Surrogate-model predictions

ML-HSE06 gives the 1NN complex of interstitial F with interstitial Cu in monoclinic HfO2 a binding energy (positive if they attract) (Cu_i(-1) + F_i(-1) → Cu_i–F_i(-2)) of 0.22 eV.

surrogate HSE06 predicts that the K_i-Si_i pair in diamond cubic Si (Fd-3m) has a binding energy (positive if they attract) (Fermi level at the conduction band's bottom) of 1.2 eV.

ML-predicted HSE06 predicts that tantalum on the hafnium site beside lithium at a zirconium site in HfZrO4 (Pc) (an ordered alloy) has a pair binding energy at total charge -2 of 0.72 eV.

surrogate HSE06 predicts that B at a C site next to F substituting for C in 4H-SiC has a binding energy (positive if they attract) (B_C(-1) + F_C(+3) → B_C–F_C(+2)) of 1.59 eV.

ML-estimated HSE06 predicts that C occupying one O site and Fe on the Al sublattice on neighbouring sites in α-Al2O3 has a binding energy (positive if they attract) (C_O(+3) + Fe_Al(0) → C_O–Fe_Al(+3)) of 1.52 eV.

surrogate HSE06 predicts that a N interstitial beside Sr replacing a Ga atom in wurtzite GaN has a binding energy with pair and constituents neutral of 2.15 eV.